* tetragonal GaLaYZn (space group P4mm): ML-r2SCAN interband ε2 (0.75 eV) 26.8
* tetragonal Ag₃La₂Sn₄Zn (space group P4̄m2): ML-r2SCAN interband ε2 (0.75 eV) 30.8
* hexagonal RuSn₂Y₆ (space group P6̄2m): ML-r2SCAN interband ε2 (0.75 eV) 40.3
* Sr3Rh2Ag2Ge4 (space group Immm): ML-r2SCAN interband ε2 (0.75 eV) 29.0
* orthorhombic Cu₃Pd₂Ta₃ (space group Pmmm): ML-r2SCAN interband ε2 (0.75 eV) 60
* orthorhombic AgSSe (space group Pmn2₁): ML-r2SCAN interband ε2 (0.75 eV) 12.1
* orthorhombic As₂CaMn (space group Fmm2): ML-r2SCAN interband ε2 (0.75 eV) 10.7
* PrPt6V (space group P4/mmm): ML-r2SCAN interband ε2 (0.75 eV) 37.3
* orthorhombic Ag₆Al₄CoNiVY₁₈ (space group Cmmm): ML-r2SCAN interband ε2 (0.75 eV) 43.3
* cubic Co₃CsFe₃Ga₃Ti₃ (space group F4̄3m): ML-r2SCAN interband ε2 (0.75 eV) 34.2
* Pd2Pt3Si2 (space group C2/m): ML-r2SCAN interband ε2 (0.75 eV) 37.4
* monoclinic CaGa₆InMg₃ (space group P2/m): ML-r2SCAN interband ε2 (0.75 eV) 96
* tetragonal Ca₂Co₄Ge₃Sb (space group P4̄m2): ML-r2SCAN interband ε2 (0.75 eV) 43.1
* rhombohedral Cu₂Rh₇Sr₃ (space group R3̄m): ML-r2SCAN interband ε2 (0.75 eV) 62
* monoclinic Ag₉Au₆Cu₂₀Eu₆ (space group C2/m): ML-r2SCAN interband ε2 (0.75 eV) 68
* orthorhombic Ir₂LaMg₁₀ (space group Fmmm): ML-r2SCAN interband ε2 (0.75 eV) 65
* Y12In6Ga29Ge4 (space group P2/m): ML-r2SCAN interband ε2 (0.75 eV) 62
* Mn3Th3PaN8 (space group R-3m): ML-r2SCAN interband ε2 (0.75 eV) 8.7
* rhombohedral CInZr₆ (space group R3̄): ML-r2SCAN interband ε2 (0.75 eV) 44.3
* Sr2Pd3Ru4Al (space group P-4m2): ML-r2SCAN interband ε2 (0.75 eV) 47.0
* orthorhombic AgAl₂₁Co₂₁Mg₁₅Mn₁₄ (space group Pnma): ML-r2SCAN interband ε2 (0.75 eV) 46.7
* triclinic B₃CrMg₂Pd₃Pt₇ (space group P1): ML-r2SCAN interband ε2 (0.75 eV) 53
* tetragonal Ga₄IrLa₂Pt₃ (space group P4̄m2): ML-r2SCAN interband ε2 (0.75 eV) 46.0
* hexagonal Cu₂Ga (space group P6₃/mmc): ML-r2SCAN interband ε2 (0.75 eV) 17.0